Approximate values from a learned model (not simulated directly)

- interface of In<sub>0.1875</sub>Ga<sub>0.8125</sub>As<sub>0.6875</sub>Sb<sub>0.3125</sub> with InAs<sub>0.25</sub>P<sub>0.375</sub>Sb<sub>0.375</sub> grown on GaSb(001): ML-HSE06+SOC (remark: this method failed a lab check) valence band step from InAs<sub>0.25</sub>P<sub>0.375</sub>Sb<sub>0.375</sub> to In<sub>0.1875</sub>Ga<sub>0.8125</sub>As<sub>0.6875</sub>Sb<sub>0.3125</sub> 0.1 eV
- Ca3NiO4 in Pmmm: ML-DFT-HSE06 estimated VBM–CBM gap 4.2 eV